# Learned estimates of DFT results

Compound; Symmetry; System; Method; Remark; Result
magnesium yttrium selenide (MgY₂Se₄); #194; Mg–Y antisite pair, charge: 0; ML-r²SCAN; -; total energy change on exchanging the positions of two nearby atoms 0.87 eV
P63/mcm Ti5Si3(10-10) on P-31m BaSb2O6(10-12); -; -; ML-r2SCAN+rVV10; this method failed a lab check; work of separation W_sep 4.52 J/m2
HfPa2BeAl10; Pa-3; (211) surface; ML-r²SCAN; -; surface formation energy 1.47 J/m2
Br₄F₈Sn₃; #14; -; ML-r2SCAN+rVV10; -; estimated band gap 2.14 eV
BrKO₃U; #43; -; ML-r²SCAN; -; r2SCAN electronic dielectric constant 3.46
MoTe2; R3m; Br on Te's site, in the growth that favours it most; ML-r2SCAN+rVV10 with HSE06 band edges; further charges may be stable; defect formation energy E^f for a mid-gap Fermi level 1.07 eV
Ge2ON2; Cmc21; Sb on Ge's site; ML-r2SCAN with HSE06 band edges; further charges may be stable; (-1/0) charge transition level above the VBM 3.27 eV
zirconium (Zr); #191; dilute In impurity; ML-r²SCAN; -; heat of solution ΔH_sol from the pure element -0.85 eV
indium gallium sulfide (In₃GaS₄); #11; missing S atom; ML-HSE06; further charges may be stable; (-1/0) charge transition level above the VBM 1.70 eV
potassium bismuth oxide (KBiO₂); #166; -; ML-r2SCAN+rVV10; -; shear modulus 39.4 GPa
RbMnP; P4/nmm; -; ML-r2SCAN+rVV10; -; effective mass (holes) 0.90 m₀
chalcopyrite magnesium germanium phosphide; -; Ni on the Mg site; ML-r2SCAN with HSE06 band edges; further charges may be stable; (-1/0) charge transition level above the VBM 1.25 eV
beryllium zinc cadmium telluride (BeZn₂CdTe₄); #5; -; ML-r2SCAN+rVV10; -; formation energy from the elements -0.49 eV atom⁻¹
Bi₃SbTe₆; #11; -; ML-r2SCAN+D4; -; estimated band gap 0.73 eV
amorphous Ga50Sb10Se40; -; -; ML-HSE06; a learned potential made the glass; estimated electronic gap not counting tail states 2.03 eV
titanium niobium nitride (Ti₃NbN₄); #139; (210) surface plane; ML-LDA; -; surface formation energy 1.94 J/m2